Estimated by a model fitted to DFT

Crystal & Symmetry & System & Method & Remark & Result \\
\hline
wurtzite aluminium nitride & - & vacancy–N defect pair (V_{Al}–N_{i}) & ML-predicted HSE06 & - & association energy (Fermi energy at the valence band edge, positive if bound) 3.41 eV \\
α-aluminium oxide & R-3c & Hf–Te defect pair (HfAl–TeO) & ML-predicted HSE06 & shallow levels aren't counted & (+/0) CTL above the VBM 6.55 eV \\
monoclinic ZrO2 & P21/c & Ag on Zr's site next to interstitial Cr & surrogate HSE06 & - & association energy (Fermi energy at mid-gap, positive if bound) 2.32 eV \\
baddeleyite-type hafnium dioxide & - & Ti–W defect pair (TiHf–WHf) & estimated HSE06 & shallow levels aren't counted & (-/2-) CTL above the VBM 5.08 eV \\
4H-SiC & P63mc & La on C's site next to P on C's site & ML-predicted HSE06 & - & association energy ((La_{C}–P_{C})⁺ formed from La_{C}⁰ + P_{C}⁺, positive if bound) 0.2 eV \\
monoclinic gallia & - & Ti–F defect pair (Ti_{Ga}–F_{i}) & ML-estimated HSE06 & - & association energy ((Ti_{Ga}–F_{i})⁺ formed from Ti_{Ga}⁺ + F_{i}⁰, positive if bound) 0.25 eV \\
germanium-I & - & S–O defect pair (S_{Ge}–O_{i}) & ML-estimated HSE06 & - & association energy (neutral defects, positive if bound) 0.62 eV \\
HfZrO4 & Pc & Mn migration by the interstitial mechanism, ordered ferroelectric, charge +2 & ML-estimated r2SCAN & - & migration barrier 2.44 eV \\
wurtzite ZnO & P63mc & As on O's site next to Mg on Zn's site & ML-predicted HSE06 & - & association energy (Fermi energy at the conduction band edge, positive if bound) -0.23 eV \\